Approximate values: calculated results with some random noise added.

The conduction band offset (Sr3P4 relative to BaSe3) that approximate r2SCAN+rVV10 with HSE06 band edges assigns to Sr3P4(010) deposited on BaSe3(101) is 0.32 eV.
Within the approximate r2SCAN+rVV10 with HSE06 band edges approximation, the conduction band offset (GdGaO3 relative to YScO3) for Pnma GdGaO3(100) on Pnma YScO3(100) (remark: 4f levels left out) takes the value -1.01 eV.
Evaluating the conduction band offset (Bi2Al4O9 relative to SnO2) for Bi2Al4O9(010) deposited on SnO2(100) with approximate r2SCAN+rVV10 with HSE06 band edges gives about 2.58 eV.
[approximate r2SCAN+rVV10 with HSE06 band edges] The conduction band offset (WS2 relative to AgCoO2) for P63/mmc WS2(0001) on P63/mmc AgCoO2(0001) is -1.14 eV.
The conduction band offset (GaSe relative to Si) obtained with approximate r2SCAN+rVV10 with HSE06 band edges for ε-GaSe(0001) deposited on Si(111) is 0.46 eV.
The approximate r2SCAN+rVV10 with HSE06 band edges prediction for the conduction band offset (YF3 relative to GeS2) of Pnma YF3(101) on P21/c GeS2(001) is 3.5 eV.
With approximate r2SCAN+rVV10 with HSE06 band edges, the conduction band offset (SrCuAs relative to GeTe) for SrCuAs(10-10) deposited on cubic GeTe(100) is about 0.46 eV.
For Ge2Sb2Te5(0001) deposited on UO2F2(0001), the conduction band offset (Ge2Sb2Te5 relative to UO2F2) expected from approximate r2SCAN+rVV10 with HSE06 band edges is -0.8 eV.
Question: For Ag2BaS2(0001) deposited on rhombohedral Ga2O3(0001), what is the conduction band offset (Ag2BaS2 relative to Ga2O3) in approximate r2SCAN+rVV10 with HSE06 band edges? Answer: -2.0 eV.
For ThNiSn(100) deposited on BPO4(100), the conduction band offset (ThNiSn relative to BPO4) expected from approximate r2SCAN+rVV10 with HSE06 band edges is -3.51 eV.
If you need the conduction band offset (Li2Se relative to CaCN2) for Li2Se(111) deposited on CaCN2(01-12), approximate r2SCAN+rVV10 with HSE06 band edges gives -0.63 eV.
For Mg2Sn(111) deposited on Pr2O2Te(101) (remark: 4f levels left out), the approximate r2SCAN+rVV10 with HSE06 band edges conduction band offset (Mg2Sn relative to Pr2O2Te) is about -0.54 eV.
